Estimates, from a fitted model

ML-estimated enthalpy of formation ΔH_f [eV/atom]:
Se7Co = -0.11
Tb11Gd12Mg3Sn9Ni7 = -0.64
SmAs5Cd6 = -0.41
I4/mcm Nb5Al3 = -0.30
InRh4 = -0.15
B4.222N0.8O0.2 = -0.57
Co3H = -0.01
Pd3O4 = -0.51